Estimates from a network trained on simulations for possibly hypothetical materials (not simulated directly)

Task: estimate the ML-r2SCAN+rVV10 result for BeK2GeS4 in Fddd.
Answer: spacing of the two lowest CBs 0.2 eV

Task: estimate the ML-DFT (r2SCAN) result for CdV2O6 (cadmium vanadium oxide) in C2/m.
Answer: spacing of the two lowest CBs 0.1 eV

Task: estimate the ML-r2SCAN+rVV10 result for KTlCaCl6 in P-31c.
Answer: spacing of the two lowest CBs 0.1 eV

Task: estimate the ML-DFT (r2SCAN) result for Ra2PaTiO6 (radium protactinium titanium oxide) in C2/c.
Answer: spacing of the two lowest CBs 0.1 eV

Q: What does ML-r2SCAN+rVV10 give for C19H17BrO2 in P-1?
A: The spacing of the two lowest CBs is 0.0 eV.

Task: estimate the ML-DFT (r2SCAN) result for GaCdOP in Pca21.
Answer: spacing of the two lowest CBs 1.5 eV

Task: estimate the ML-r2SCAN+rVV10 result for C2H5ClF6PbS in P21/c.
Answer: spacing of the two lowest CBs 0.0 eV

Q: What does ML-DFT (r2SCAN) give for TlPF6 in R-3?
A: The spacing of the two lowest CBs is 1.9 eV.

Q: What does ML-DFT (r2SCAN) give for Rb3NaCr2O8 in P-3m1?
A: The spacing of the two lowest CBs is 0.0 eV.

Q: What does ML-DFT (r2SCAN) give for Ti4Pr4K5O16F in I-4?
A: The spacing of the two lowest CBs is 0.0 eV.

Task: estimate the ML-r2SCAN+rVV10 result for Ge3PbSe2S2 in Pmc21.
Answer: spacing of the two lowest CBs 0.2 eV

Task: estimate the ML-DFT (r2SCAN) result for CaMgSi (calcium magnesium silicide) in Pnma.
Answer: spacing of the two lowest CBs 0.1 eV

Task: estimate the ML-r2SCAN+rVV10 result for C8H10Br3N3O3 in P-1.
Answer: spacing of the two lowest CBs 0.0 eV

Task: estimate the ML-r2SCAN+rVV10 result for SnPbGe2Te4 in R3m.
Answer: spacing of the two lowest CBs 0.2 eV

Q: What does ML-r2SCAN+rVV10 give for Cd2Mg4Sb2AsP in P-1?
A: The spacing of the two lowest CBs is 0.4 eV.

Q: What does ML-r2SCAN+rVV10 give for C11H16N3O8Nb in P-1?
A: The spacing of the two lowest CBs is 0.1 eV.

Task: estimate the ML-DFT (r2SCAN) result for Rb2PbIn2O6 (rubidium lead indium oxide) in C2/m.
Answer: spacing of the two lowest CBs 3.2 eV

Task: estimate the ML-r2SCAN+rVV10 result for Ca12Zn3Pb2Se19 in Cmm2.
Answer: spacing of the two lowest CBs 0.5 eV

Task: estimate the ML-DFT (r2SCAN) result for Ca2Gd4MgW6O27 in Immm.
Answer: spacing of the two lowest CBs 0.0 eV

Task: estimate the ML-DFT (r2SCAN) result for Li4PrGdF10 in Pmna.
Answer: spacing of the two lowest CBs 0.0 eV

Q: What does ML-DFT (r2SCAN) give for ZrK2Si2O7 in P-1?
A: The spacing of the two lowest CBs is 0.1 eV.

Task: estimate the ML-DFT (r2SCAN) result for LaAcAs2O8 in I-4m2.
Answer: spacing of the two lowest CBs 1.3 eV

Task: estimate the ML-r2SCAN+rVV10 result for BeCdZn2P8 (beryllium cadmium zinc phosphide) in C2.
Answer: spacing of the two lowest CBs 0.2 eV

Q: What does ML-DFT (r2SCAN) give for Ra3UN4 in Fmm2?
A: The spacing of the two lowest CBs is 0.3 eV.

Task: estimate the ML-r2SCAN+rVV10 result for PbRb2Ge2Se4 in C2/m.
Answer: spacing of the two lowest CBs 0.6 eV

Q: What does ML-r2SCAN+rVV10 give for NaSnP (sodium tin phosphide) in P63mc?
A: The spacing of the two lowest CBs is 0.6 eV.

Q: What does ML-r2SCAN+rVV10 give for C15H14N2OS2 in P-1?
A: The spacing of the two lowest CBs is 0.1 eV.

Task: estimate the ML-DFT (r2SCAN) result for CuTa3O8 (copper tantalum oxide) in P21/c.
Answer: spacing of the two lowest CBs 0.0 eV

Task: estimate the ML-r2SCAN+rVV10 result for C14H13Cl2NO2S in P-1.
Answer: spacing of the two lowest CBs 0.0 eV

Q: What does ML-r2SCAN+rVV10 give for C12H14CaN4O8 in C2/c?
A: The spacing of the two lowest CBs is 0.0 eV.

Q: What does ML-r2SCAN+rVV10 give for Si9H17C6N5Cl2 in Imm2?
A: The spacing of the two lowest CBs is 0.1 eV.

Q: What does ML-r2SCAN+rVV10 give for N26H26S2 in P-1?
A: The spacing of the two lowest CBs is 0.1 eV.